Machine-learning estimates, not calculations

When Sn on Ga's site next to a vacancy of Ga in zinc-blende GaP is calculated with ML-estimated HSE06 (remark: shallow levels aren't counted), the ε(+1/0) − E_V is 0.14 eV. When a complex of an extra, interstitial Cr atom and a K_i interstitial in 4H-SiC is calculated with estimated HSE06 (remark: shallow levels aren't counted), the E(+1/0) − E_VBM is 2.51 eV. When N on O's site next to Ti on Ge's site in alpha-quartz GeO2 (space group P3121) is calculated with estimated HSE06, the binding energy (positive if they attract) (N_O(+1) + Ti_Ge(0) → N_O–Ti_Ge(+1)) is 0.07 eV. When a nearest-neighbor pair of interstitial H and interstitial Fe in zinc-blende InP is calculated with ML-predicted HSE06, the binding energy of the complex formed via Fe_i(0) + H_i(+1) + e⁻ → Fe_i–H_i(0) is 0.7 eV. We ran ML-predicted HSE06 on a complex of substitutional Al on the Si site and one Au atom in place of a host Si atom at nearest-neighbour separation in diamond cubic Si (space group Fd-3m) and found that its binding energy (positive if they attract) (Al_Si(-1) + Au_Si(+1) → Al_Si–Au_Si(0)) is 1.14 eV. We ran ML-HSE06 on As on O's site next to La on Zn's site in wurtzite ZnO (space group P63mc) and found that its energy released by the reaction As_O(-1) + La_Zn(+1) → As_O–La_Zn(0) is 0.56 eV. We ran estimated HSE06 on a complex of In on the Be site and a Be vacancy in wurtzite BeO and found that its binding energy of the complex formed via In_Be(+1) + v_Be(-2) → In_Be–v_Be(-1) is 1.84 eV. We ran surrogate HSE06 on a complex of a Mo_Ga substitution and interstitial Li in β-Ga2O3 (remark: shallow levels aren't counted) and found that its ε(+2/+1) − E_V is 2.72 eV. When the nearest-neighbour configuration of one Sn atom in place of a host Si atom and a single As atom replacing O in α-quartz SiO2 (space group P3221) is calculated with surrogate HSE06 (remark: shallow levels aren't counted), the position of the -1/-2 level above the VBM is 7.68 eV. When substitutional N on the O site with Y at a site normally held by Zn as its nearest neighbour in InGaZnO4 (space group P2/m) (an ordered alloy) is calculated with ML-estimated HSE06, the fixed-charge binding energy (q = 0) is 0.53 eV. We ran estimated HSE06 on a nearest-neighbor pair of a S atom occupying an O site and O at a Hf site in hafnon (HfSiO4) and found that its binding energy for O_Hf(-2) + S_O(0) → O_Hf–S_O(-2) is 2.66 eV. We ran ML-predicted HSE06 on Fe on Al's site next to Fe on Al's site in α-Al2O3 and found that its neutral binding energy is 0.29 eV. We ran ML-predicted HSE06 on substitutional tin on the oxygen sublattice paired with a copper atom at an interstitial site in litharge-type SnO and found that its charge-conserving binding energy for Sn_O(+2) + Cu_i(+1) → Sn_O–Cu_i(+3) is -0.05 eV. We ran estimated r2SCAN on B hopping via vacancies in Cu (space group Fm-3m) (fcc, on Cu's site, paired with a vacancy of Cu) and found that its kinetic barrier to long-range diffusion is 0.87 eV. When a nearest-neighbor pair of Cl at an O site and Cl at an O site in rock-salt MgO is calculated with ML-predicted HSE06, the binding energy in the neutral charge state is 0.07 eV. We ran estimated HSE06 on a complex of arsenic at a nitrogen site and hafnium substituting for gallium in wurtzite GaN and found that its energy lowering upon pairing, As_N(0) + Hf_Ga(+1) → As_N–Hf_Ga(+1) is -0.17 eV. When the 0 state of interstitial W in zinc-blende ZnS is calculated with ML-predicted r2SCAN, the rate-limiting migration barrier is 1.13 eV. We ran ML-estimated r2SCAN on diffusing Br interstitials [+1] in LiTaO3 (rhombohedral) and found that its energy barrier for diffusion (excluding formation) is 1 eV. When Mg occupying one Y site paired with W on the Y sublattice at nearest-neighbour distance in cubic Y2O3 (space group Ia-3) is calculated with ML-predicted HSE06, the binding energy for Mg_Y(-1) + W_Y(-1) → Mg_Y–W_Y(-2) is 0 eV. When N on As's site next to interstitial vanadium (V, which isn't a vacancy) in zinc-blende GaAs (space group F-43m) is calculated with ML-estimated hybrid DFT (HSE06), the pair binding energy (N(As)⁰ + vanadium(i)²⁺ → (N(As)-vanadium(i))²⁺, isolated defects minus complex) is 0.19 eV. We ran ML-estimated HSE06 on As at a site normally held by B paired with the Cl interstitial at nearest-neighbour distance in bulk hexagonal BN (remark: shallow levels aren't counted) and found that its E_C − ε(+3/+1) is 4.86 eV. When a N_i interstitial beside Na substituting for Hf in monoclinic HfO2 (space group P21/c) is calculated with estimated HSE06 (remark: shallow levels aren't counted), the -1/-2 thermodynamic level (from VBM) is 2.81 eV. When the Lu_Ca-O_F complex in CaF2 (space group Fm-3m) is calculated with ML-HSE06 (remark: shallow levels aren't counted), the E(+2/+1) − E_VBM is 1.6 eV. When Sn on In's site next to interstitial Cu in bixbyite In2O3 is calculated with estimated HSE06, the binding energy with pair and constituents neutral is -0.3 eV. When a vacant N site as a nearest neighbour of the N_Si substitutional defect in Si2N2O (space group Cmc21) is calculated with surrogate HSE06, the association energy for N_Si(+1) + v_N(+1) → N_Si–v_N(+2) is 1.55 eV. When a pair made of an interstitial Co atom and an interstitial vanadium atom in ceria (CeO2) (space group No. 225) is calculated with ML-estimated HSE06 (remark: shallow levels aren't counted), the (+4/+5) CTL above the VBM is 1.84 eV. When the nearest-neighbour configuration of the C-on-O substitution and the Mo-on-Zr substitution in monoclinic ZrO2 (space group P21/c) is calculated with ML-HSE06 (remark: shallow levels aren't counted), the transition level for +4/0 relative to the VBM is 2.46 eV. When Sr on W's site next to interstitial Cu in bulk 2H-WSe2 is calculated with ML-HSE06 (remark: shallow levels aren't counted), the ε(+1/0) above the valence band maximum is 0.18 eV. When interstitially diffusing Cr, q = 0 in C (space group Fd-3m) (diamond-cubic) is calculated with ML-estimated HSE06, the diffusion barrier is 2.95 eV. We ran ML-HSE06 on a complex of La at a site normally held by Zr and a single Cu atom replacing Zr at nearest-neighbour separation in HfZrO4 (space group Pc) (an ordered alloy) and found that its binding energy (positive if they attract) (Cu_Zr(+1) + La_Zr(0) → Cu_Zr–La_Zr(+1)) is 1.21 eV. When the 1NN complex of Li at an interstitial site with the C_La substitutional defect in hexagonal La2O3 is calculated with ML-estimated HSE06, the energy lowering upon pairing, C_La(+3) + Li_i(+1) → C_La–Li_i(+4) is 0.41 eV. We ran ML-predicted HSE06 on a nearest-neighbor pair of a nitrogen interstitial and aluminum on the germanium site in diamond-cubic Ge (remark: shallow levels aren't counted) and found that its (0/-1) level measured from the valence band maximum is 0.72 eV.